Properties predicted by machine learning for materials that may not exist (not calculations)

Q: What does ML-r2SCAN with HSE06 band edges give for a Ti<sub>Sn</sub> center in tetragonal ordered Sn<sub>0.5</sub>Ge<sub>0.5</sub>O<sub>2</sub> in I4<sub>1</sub>md (in the growth limit that most favours this defect) (remark: further charges may be stable)?
A: The defect formation energy at mid-gap is 0.03 eV.

Q: What does ML-r2SCAN, quasi-harmonic to first order give for monoclinic Ca<sub>3</sub>SO<sub>6</sub> in P2<sub>1</sub>/c?
A: The r2SCAN-calculated average linear thermal expansivity at T = 300 K is 10.6 10⁻⁶/K.